{"compound": "AlInAg2Te4", "space_group": "I-4, no. 82", "system": "neutral missing indium atom, In-rich conditions", "method": "ML-r2SCAN+rVV10", "E_form [eV]": 2.93}
{"compound": "Ga3CuRh4La2", "space_group": "P-4m2, no. 115", "system": "neutral missing rhodium atom, Rh-rich conditions", "method": "ML-r2SCAN", "E_form [eV]": 1.26}